Estimates for ideal, clean interfaces

{"compound": "Pnnm FeSe2(101) on Immm Rb2PtS2(011)", "method": "surrogate r2SCAN+rVV10", "work of separation [J/m^2]": 0.43}
{"compound": "Al(001)/Ta-ended TaN(10−12) (tungsten carbide structure) interface", "method": "surrogate r2SCAN+rVV10", "remark": "this method has passed no lab check, and failed one on pairs that react", "work of separation [J/m^2]": 3.35}
{"compound": "Fddd TiGe2(010) on P-6m2 WC(11-20)", "method": "surrogate r2SCAN+rVV10", "work of separation [J/m^2]": 3.54}
{"compound": "film of PtSi(011) on AlB2-type YSi2(10-10)", "method": "surrogate r2SCAN+rVV10", "work of separation [J/m^2]": 1.86}
{"compound": "film of AlB2-type YSi2(11-20) on Dy2O2Te(102)", "method": "surrogate r2SCAN+rVV10", "remark": "this method failed a lab check: work of separation", "work of separation [J/m^2]": 1.1}
{"compound": "Pt3Sn(111)/SiC(11−20) (4H structure) interface", "method": "surrogate r2SCAN+rVV10", "remark": "this method failed its lab check", "work of separation [J/m^2]": 3.32}
{"compound": "film of NaInSe2(10-11) on GaGeTe(0001)", "method": "surrogate r2SCAN+rVV10", "work of separation [J/m^2]": 0.22}
{"compound": "Fd-3m NdPt2(100) on I41/amd TiO2(112)", "method": "surrogate r2SCAN+rVV10", "remark": "this method failed a lab check: work of separation", "work of separation [J/m^2]": 2.16}
{"compound": "film of Au(100) on WSi2(001)", "method": "surrogate r2SCAN+rVV10", "work of separation [J/m^2]": 2.81}
{"compound": "film of RbSmO2(10-14) on MoO3(100)", "method": "surrogate r2SCAN+rVV10", "work of separation [J/m^2]": 1.11}
{"compound": "film of cubic CdS(100) on LiF(100)", "method": "surrogate r2SCAN+rVV10", "work of separation [J/m^2]": 0.36}
{"compound": "film of Ca2Si(001) on BeSe(100)", "method": "surrogate r2SCAN+rVV10", "work of separation [J/m^2]": 1.39}